{"compound": "Si2GeN4", "space_group": "P63/m", "system": "Al on Ge's site", "method": "ML-r²SCAN with HSE06 band edges", "remark": "further charges may be stable", "acceptor ionization energy (0/-1) [eV]": 1.13}
{"compound": "amorphous Ge28Se18S54", "method": "ML-r²SCAN+rVV10", "remark": "a learned potential made the glass", "Young's modulus (Y) [GPa]": 13.3}
{"compound": "film of VN on InGaP2(110)", "method": "ML-r2SCAN meta-GGA", "interface energy [J m⁻²]": 0.99}
{"compound": "film of YAu on GaSb(001)", "method": "ML-r²SCAN with HSE06 band edges", "remark": "this method failed a lab check", "electron Schottky barrier [eV]": 0.10}
{"compound": "MgTiO3(0001)–Pb(001) interface", "method": "ML-r²SCAN+rVV10 with HSE06 band edges", "electron Schottky barrier [eV]": 1.99}
{"compound": "film of MgY on Ge(110)", "method": "ML-r²SCAN with HSE06 band edges", "remark": "this method failed a lab check", "electron Schottky barrier [eV]": 0.58}
{"compound": "CdCuDy", "space_group": "P-62m", "system": "(11-20) surface", "method": "ML-r2SCAN meta-GGA", "F adsorption energy (r2SCAN) [eV]": -2.95}
{"compound": "AlRu2Zr3", "space_group": "P-62m", "method": "ML-r2SCAN meta-GGA", "G [GPa]": 61}
{"compound": "Mg2Na5Sb5Zn3", "space_group": "Cmm2", "method": "ML-r2SCAN meta-GGA", "remark": "without LO-TO splitting", "highest phonon wavenumber at q = 0 (without LO–TO splitting) [cm^-1]": 273}
{"compound": "F6NiPt", "space_group": "P-31c", "system": "for T = 300 K", "method": "ML-r²SCAN+U", "isotopically pure lattice thermal conductivity [W m⁻¹ K⁻¹]": 8.6}
{"compound": "Li2AgHgF8", "space_group": "P-1", "method": "ML-HSE06 hybrid DFT", "estimated band gap E_g [eV]": 2.39}
{"compound": "AgCsO14Si4Ta2", "space_group": "Pc", "system": "(0 1 0) surface", "method": "ML-r2SCAN meta-GGA", "ionization potential (IP) [eV]": 6.33}
{"compound": "O3SZn", "space_group": "Pnma", "method": "ML-r2SCAN meta-GGA", "high-frequency dielectric constant ε_∞ (r2SCAN)": 3.59}
{"compound": "Ir7RuW4", "space_group": "P41212", "method": "ML-r2SCAN meta-GGA", "G [GPa]": 208}
{"compound": "AgLiS4Sc2", "space_group": "I-4", "method": "ML-r²SCAN+rVV10", "G [GPa]": 11.4}
{"compound": "calcium oxide", "space_group": "Cmmm", "system": "(2 2 1) surface", "method": "ML-RPBE", "ΔE_HCOO* (RPBE) [eV]": -0.41}